Estimates for ideal, clean interfaces

We ran ML-estimated r2SCAN+rVV10 on Co2Si-type Ni2Ge(001) deposited on orthorhombic HfSi(001) and found that its ideal work of separation is 3.79 J/m^2.
When rutile-type RuO2(110) deposited on hexagonal Zr(10-11) is calculated with ML-estimated r2SCAN+rVV10, the ideal work of separation is 6.57 J/m^2.
When cubic TiC(100) deposited on hexagonal Hf(10-10) is calculated with ML-estimated r2SCAN+rVV10, the ideal work of separation is 3.85 J/m^2.
We ran ML-estimated r2SCAN+rVV10 on C49 HfGe2(010) deposited on hexagonal CrSi2(10-10) (remark: this method failed a lab check: work of separation) and found that its ideal work of separation is 3.33 J/m^2.
We ran ML-estimated r2SCAN+rVV10 on the ZrN(110)/RuAl(110) interface (remark: this method has passed no lab check, and failed one on pairs that react) and found that its ideal work of separation is 3.55 J/m^2.
When P42/mnm Ti2N(110) on P63/mmc Sm(0001) is calculated with ML-estimated r2SCAN+rVV10, the ideal work of separation is 3.01 J/m^2.
When tetragonal InBi(001) deposited on rhombohedral NiTiO3(10-11) is calculated with ML-estimated r2SCAN+rVV10 (remark: this method failed a lab check: work of separation), the ideal work of separation is 0.64 J/m^2.
When cubic CdSe(110) deposited on zinc-blende BN(110) is calculated with ML-estimated r2SCAN+rVV10, the ideal work of separation is 0.38 J/m^2.
We ran ML-estimated r2SCAN+rVV10 on orthorhombic La3TaO7(100) deposited on pyrochlore La2Sn2O7(100) and found that its ideal work of separation is 3.54 J/m^2.
We ran ML-estimated r2SCAN+rVV10 on cubic SrMg(110) deposited on orthorhombic K2PtS2(011) (remark: this method failed a lab check: work of separation) and found that its ideal work of separation is 0.77 J/m^2.
When hexagonal Ta5N6(0001) deposited on hexagonal ZrB2(10-11) is calculated with ML-estimated r2SCAN+rVV10, the ideal work of separation is 3.14 J/m^2.
When cubic V3Si(111) deposited on full-Heusler Co2FeAl(111) is calculated with ML-estimated r2SCAN+rVV10, the ideal work of separation is 5.43 J/m^2.
We ran ML-estimated r2SCAN+rVV10 on Fm-3m Cu(111) on I4/mmm Ca2ZnN2(001) (remark: this method failed a lab check: work of separation) and found that its ideal work of separation is 1.18 J/m^2.
When B1 HoS(100) deposited on tetragonal CuAl2(101) is calculated with ML-estimated r2SCAN+rVV10, the ideal work of separation is 1.44 J/m^2.
We ran ML-estimated r2SCAN+rVV10 on the K-ended KMgF3(001)/Ni(001) interface (remark: this method failed a lab check: a work of adhesion's change between two substrates) and found that its ideal work of separation is 0.36 J/m^2.
When rhombohedral LaCuO2(11-20) deposited on tetragonal GeO2(100) is calculated with ML-estimated r2SCAN+rVV10, the ideal work of separation is 0.58 J/m^2.